Throughout this document, values are a machine-learned model's estimates of what the named functional would produce, not calculations or measurements. Some random noise has been added.

We report the ML-predicted HSE06 pair stabilization energy (energy saved by combining two neutral defects into a neutral complex) for one vanadium atom in place of a host Ge atom as a nearest neighbour of C at an interstitial site in rutile GeO2 as about 1.3 eV.
At the ML-predicted HSE06 level, the pair binding strength (energy by which the neutral pair lies below its separate neutral constituents) for interstitial F as a nearest neighbour of the Sb_Zn substitutional defect in zinc-blende ZnS is 3.99 eV.
The pairing energy (isolated neutral defects minus neutral pair, positive if bound) for ZnS (F-43m) with substitutional Pd on the Zn site sitting right next to a vacancy on the S sublattice, according to ML-predicted HSE06, is 2.1 eV.
The ML-predicted HSE06 data give the binding energy (separated minus paired, all defects neutral) for the Pt-on-Mo substitution and the Cl-on-S substitution on neighbouring sites in bulk 2H-MoS2 as 1.91 eV.
Next is substitutional Li on the La site immediately neighbouring a single P atom replacing O in rhombohedral LaAlO3, where ML-predicted HSE06 puts the neutral binding energy (referenced to the two isolated neutral defects, positive if pairing is favoured) at 3.16 eV.
We consider substitutional Ta on the Hf site and substitutional W on the Si site in adjacent positions in the hafnon, HfSiO4 lattice (remark: all defects neutral), for which the ML-predicted HSE06 pair binding energy is 4.31 eV.
The value we adopt for the ML-predicted HSE06 neutral-pair binding energy of the Al_i defect next to one Nb atom in an interstitial position in cuprite Cu2O is about 2.1 eV.
Using ML-predicted HSE06, we find that the binding energy (drop in energy from two distant neutral defects to one neutral pair) for Cr on the Hf sublattice as a nearest neighbour of a vacancy left by a missing O atom in polar orthorhombic HfO2 is 3.5 eV.
ML-predicted HSE06 predicts the neutral binding energy (referenced to the two isolated neutral defects, positive if pairing is favoured) for an interstitial B atom directly beside an interstitial vanadium atom in bulk hexagonal BN to be about 3.08 eV.
The entry for Au at a site normally held by Ga with P substituting for In as its nearest neighbour in In0.5Ga0.5As, with In and Ga in alternate (001) planes (the real alloy is mostly random) records the ML-predicted HSE06 neutral complex binding energy as 0.93 eV.
Turning to a complex of a single Ti atom replacing Ga and interstitial Ti at nearest-neighbour separation in zinc-blende GaSb, the ML-predicted HSE06 association energy (energy released on pairing, with all species neutral) amounts to 1.2 eV.
Q: What is the ML-predicted HSE06 defect binding energy (pair and separate parts all uncharged, positive means bound) for a complex of substitutional H on the P site and one Hf atom in an interstitial position at nearest-neighbour separation in zinc-blende InP? A: about 1.81 eV.
For the Mo-on-Si substitution adjacent to the N_i defect in ZrSiO4 (I41/amd), the ML-predicted HSE06 neutral-state binding energy is 2.8 eV.
